Machine-learning estimates for materials that may not exist (not simulated directly)

an ML model of a learned potential run on non-crystalline TaSiON (16.8 at.% Ta, 14.3 at.% Si, 65.4 at.% O and 3.4 at.% N) finished: mass density ρm = 4.80 g/cm3
an ML model of a learned potential run on amorphous Sb22As6Si8Se64 finished: mass density ρm = 4.52 g/cm3